The numbers that follow are not calculations or measurements: all are machine-learned estimates of what the specified method would give. Some random noise has been added.

Note that the ML-predicted r2SCAN work of separation (relaxed separated slabs minus the joined interface, per unit area, with the impurity on its preferred side) for an overlayer of TiAl (101) on Hf-terminated orthorhombic perovskite-type SrHfO₃ (101) with carbon at an areal density of 13.6 nm^-2 at the buried interface (remark: not checked against measurements) is about 0.6 J/m².
Checked the ML-predicted r²SCAN+rVV10 relaxed separation work (lower of the values for leaving the impurity on the film or on the substrate) for the Zr (0001)/Ti-terminated aluminium diboride-type TiB₂ (0001) boundary decorated with an amount of titanium equivalent to 1.17 ML (remark: this method has passed no lab check, and failed one on pairs that react) and got 4.0 J/m².
Entry for Sb (0001) on matlockite-type LaOBr (001) with a sheet density of 2.2e14 fluorine atoms per cm² where the two meet (remark: this method failed a lab check: a work of adhesion's change between two substrates): ML-predicted r²SCAN+rVV10 impurity-modified work of separation = 0.1 J/m².
[ML-predicted r²SCAN+rVV10] The film-substrate work of separation (including relaxation, with the impurity remaining on the surface where it is more stable) for the interface between NiAl (110) and Sc-terminated aluminium diboride-type ScB₂ (112̄1) containing carbon at 4.8 atoms per nm² (remark: this method has passed no lab check, and failed one on pairs that react) is about 2.78 J/m².
